Machine-learning estimates for known or invented materials (not first-principles results):

Task: estimate the ML-r2SCAN result for the (110) surface of Pd7Sb (palladium antimonide) (space group No. 225).
Answer: specific surface energy 1.5 J/m^2

Task: estimate the ML-r2SCAN+rVV10 result for AuInSeS (space group P1).
Answer: mean κ_lat at 300 K with no phonon–isotope scattering (r2SCAN phonon BTE) 1.8 W/m·K

Q: What does ML-r2SCAN+U give for PaTiO4Cl (space group No. 12) (remark: without LO-TO splitting)?
A: The top zone-centre optical mode is 856 1/cm.

Task: estimate the ML-r2SCAN result for ScAl(YO3)2 (space group No. 148) (evaluated at temperature T = 300 K).
Answer: isotopically pure lattice thermal conductivity 3 W/m·K

Task: estimate the ML model of the study of adsorption in HSE06 (starting from r2SCAN's structures) result for the (100) inverse perovskite La3SnN surface.
Answer: ΔE_H* (HSE06) -0.9 eV

Q: What does ML-r2SCAN+rVV10 give for the neutral Ti vacancy in Li11TiAs5 (lithium titanium arsenide) (space group No. 8) (Ti-rich)?
A: The ΔEf is 3.6 eV.

Task: estimate the ML-r2SCAN result for the a-SiO2/beryllium oxide/a-HfO2 heterostructure with an interlayer cation sheet density of 3.6×10¹⁴ cm⁻² (remark: a learned potential made the glass; this method failed a lab check; the HfO2 is largely crystalline).
Answer: gate threshold voltage shift 0.05 V

Q: What does ML-r2SCAN+rVV10 give for Ra4TeCl4 (space group No. 12)?
A: The ωp is 2.1 eV.